non-crystalline gallium titanium oxynitride (Ga0.87Ti0.13O0.988N0.384) | ML-DFT-HSE06 (remark: a learned potential made the glass) | estimated E_gap (incl. tail states): 3.29 eV
non-crystalline Ta0.52Al0.48O2.02 | ML-DFT-r2SCAN (remark: a learned potential made the glass) | estimated E_gap (incl. tail states): 3.77 eV